Estimates, from a fitted model

For each compound: ML-estimated compression modulus [GPa]; ML-estimated mean atomic volume [Å³]; ML-estimated thermal expansion coefficient α [10⁻⁶/K]; ML-estimated enthalpy of formation ΔH_f [eV/atom]
NaEuFe4As4 (P4/mmm): 56 17.83 20 -0.48
strontium titanium zinc oxide SrTi2ZnO6: 158 11.28 11 -3.06
BeAl1.98Cr0.02O4: 243 8.17 7.3 -3.42
PdS2O4: 20.0 15.39 18 -1.05
copper platinum sulfide CuPt2S3: 116 17.53 7.4 -0.38
Te0.95Se0.05O2: 51 14.81 17 -1.09
Ti2IrS: 183 15.17 9 -1.11
iron iodide FeI: 22.4 26.3 22 -0.27
intermetallic Co0.69V0.31: 207 11.49 10 -0.14
BaBH5: 26.1 11.98 23 -0.48
Fe0.92Mg1.08SiO4: 143 10.38 8 -2.76
intermetallic TaCo: 243 14.12 8 -0.23
AlZr6SiC4: 156 15.22 8 -0.96
Co2InO: 143 12.52 13 -0.60
intermetallic CuCo: 155 11.46 15 0.07
calcium vanadium rhenium oxide Ca2VReO6: 175 11.26 11 -2.66
K1.64Na0.36MgC2O6 (R-3m): 56 12.18 22 -2.15
lanthanum osmium oxide LaOs4O12: 165 12.34 5.7 -1.49
barium beryllium zirconium nitride BaBe3ZrN4: 125 11.91 9 -1.31
BaGaCoO4: 94 14.78 9 -2.23
barium vanadium oxide Ba3V2O7: 90 15.02 14 -3.01
NiLaPO5: 118 11.82 10 -2.81
SnTe2: 29.0 31.5 15 -0.21
BiCsBrCl3: 13.5 34.1 33 -1.42
La0.73Sr0.27B6: 169 10.30 5.7 -0.49
strontium gadolinium iron oxide SrGd2Fe2O7: 160 12.50 10 -2.90
erbium niobate: 180 12.15 8 -3.46
Zr3Eu2H2Se2O17: 88 13.04 6.3 -2.48
Sr2CaCd2Nd2O8: 110 15.12 12 -2.86
Ba2Eu0.08Lu0.92Cu3O6.85: 111 13.32 15 -2.13
Ge13C2: 92 19.40 6.5 0.11
lithium europium germanide Li6Eu5Ge6: 40.0 22.2 20 -0.66